Properties predicted by machine learning for known or invented materials (not calculations).

ML-DFT (r2SCAN) predicts that Ge2Ni9Si (P4/mmm, No. 123) has a formation energy of -0.30 eV/atom.